## Ba2H3F (space group P-3m1), at 300 K
ML-r2SCAN results
lattice thermal conductivity without isotope scattering: 2.97 W/m·K

## RhGa/O-terminated diamond (001) interface
ML-r²SCAN with HSE06 band edges results
remark: this method failed a lab check
n-type Schottky barrier: 3.38 eV

## amorphous S34Ge29Se37
ML-r²SCAN+rVV10 results
remark: a learned potential made the glass
Young's modulus: 14.7 GPa

## IrO₂ (101) on BaO (100)
ML-r²SCAN+rVV10 with HSE06 band edges results
remark: this method failed a lab check
n-type Schottky barrier: 1.75 eV

## Cl5 H7 K1 N1 (space group C2/c)
ML-r²SCAN+D4 results
shear modulus: 4.90 GPa

## Al2 Cu1 O4(112̄) (space group C2/m), from the bulk band edges
ML-HSE06 results
ionization potential: 7.46 eV

## Al9 Dy3 Ge3 Rh6 Sc2 (space group C2/c), neutral point defect V_{Sc}, Sc-rich regime
ML-r2SCAN results
formation energy E_f: 3.17 eV

## a-Ba₂Ga₂O₅/Si gate stack
ML-r²SCAN with hybrid band edges results
remark: a learned potential made the glass; this method failed a lab check
conduction band offset (barrier for electrons): 0.84 eV

## Bi1 In1 S3 (space group P2₁/m), point defect Be_{In}
ML-r²SCAN+rVV10 with HSE06 band edges results
remark: further charges may be stable
ε(0/−1) − E_v: 0.30 eV

## Al1 Mo1 Nb1 O7 (space group P1̄)
ML-r²SCAN+rVV10, averaged at 300 K results
⟨m_h*⟩: 7.2 mₑ

## 1L MoTe₂ on an Al (111) electrode
ML-r²SCAN+rVV10 with HSE06 band edges results
remark: this method failed a lab check
n-type Schottky barrier: 0.45 eV

## Ag1 Cs2 Ta1 Te4 (space group Fddd)
ML-HSE06 results
estimated bandgap energy: 2.07 eV

## 1L ZrSe₂ on a 1T-TaSe₂ electrode
ML-r²SCAN+rVV10 with HSE06 band edges results
remark: this method failed a lab check
n-type Schottky barrier: 0.26 eV

## As2 Lu4 O9 (space group P1)
ML-r2SCAN results
hole mass: 5.0 mₑ

## Mo1 Nb2 O6 (space group C2), neutral point defect V_{O}, O-rich regime
ML-r²SCAN+U results
formation energy E_f: 5.39 eV

## B3 Bi1 Ca4 O10 (space group Cm)
ML-r2SCAN results
enthalpy of formation: -2.85 eV per atom

## Al1 Ca2 O6 Ru1 (space group C2/m)
ML-HSE06 results
electronic contribution to the dielectric constant: 5.18

## Co5 Mn1 (space group P6̄2m)
ML-PBEsol results
intrinsic resistivity at 300 K: 9.2 μΩ·cm

## amorphous Al₀.₇₄Ta₀.₁₇Zr₀.₀₉O₁.₇₁
ML-r²SCAN+rVV10 results
remark: a learned potential made the glass
dens.: 4.63 g/cm^3

## F6 Fe1 Hf1(105) (space group I4̄m2), from the bulk band edges
ML-r²SCAN+U results
ionization potential: 6.62 eV

## amorphous As₀.₄₂Ta₀.₂₇Se₀.₂₃Ge₀.₀₈
ML-r²SCAN+D3 results
remark: a learned potential made the glass
estimated E_g excluding tail states: 1.88 eV

## amorphous Si37Sn63
ML-r2SCAN results
remark: a learned potential made the glass
ε(0): 22.8

## Ni3OsO6 (space group R3), (12-32) surface
ML-r2SCAN results
WF: 5.37 eV

## RbNb2F7O6 (space group P-1)
ML-r2SCAN results
electron effective mass m*: 24.8 mₑ

## schafarzikite-type MgSb₂O₄
ML-HSE06 results
electronic contribution to the dielectric constant: 4.03

## Ga9 Ge14 La7 Rh16 (space group Pmmn)
ML-r2SCAN results
intrinsic resistivity at 300 K: 74 μΩ·cm

## Sb (0001) bonded to CaWO₄ (001)
ML-r²SCAN+rVV10 with HSE06 band edges results
n-type Schottky barrier: 1.40 eV

## F2 H4 Ni4 O5 (space group P4/mbm)
ML-r²SCAN+U results
hole mass: 3.5 mₑ

## amorphous S55Y45 oxide
an ML model of a learned potential results
dens.: 3.84 g/cm^3

## Mg1 Se4 Zn3 (space group P4̄3m), point defect F_{Se}
ML-r²SCAN+rVV10 with HSE06 band edges results
remark: further charges may be stable
ε(+1/0) − E_v: 2.20 eV

## Ca4 Rh1 Si2 Sr1(102) (space group P4/mmm)
ML-r2SCAN results
WF: 2.62 eV

## Nb (110) bonded to C54-type TiSi₂ (111)
ML-r²SCAN+rVV10 results
remark: this method failed a lab check
work of separation (WoS): 3.99 J/m²